| formula | symmetry | theory | compression modulus [GPa] |
|---|---|---|---|
| LaMn2AuTe2O12 | P-1 | ML-r2SCAN+U | 107 |